Q: What does ML-r2SCAN meta-GGA give for Mg5RhAu2 (Pbam)?
A: The plasma frequency is 4.84 eV.

Q: What does ML-r2SCAN meta-GGA give for a (10-1) slab of Ta2Se3 (P2_1/m)?
A: The work function is 4.59 eV.

Task: estimate the ML-r2SCAN meta-GGA result for MoW on amorphous Al2O3 with 7 O/nm² between them (remark: a learned potential made the glass; this method failed a lab check).
Answer: effective work function 4.84 eV

Q: What does ML-r2SCAN meta-GGA give for BaCaPd4Si4 (P4/mmm)?
A: The shear modulus is 35.4 GPa.

Q: What does ML-r2SCAN+rVV10 give for SnGe2Se2S3 (P-1) (at 300 K)?
A: The isotopically pure lattice thermal conductivity is 1.44 W/(m K).

Task: estimate the ML-r2SCAN meta-GGA result for a (210) slab of Ir3Y (Pbcm).
Answer: surface energy 2.11 J/m²

Q: What does ML-r2SCAN+rVV10 give for melt-quenched amorphous 94.2La2O3·5.8PbO (remark: a learned potential made the glass)?
A: The density is 6.28 g/cm³.

Q: What does ML-r2SCAN+rVV10 give for GeSe2S3 (P2_1)?
A: The shear modulus is 7.9 GPa.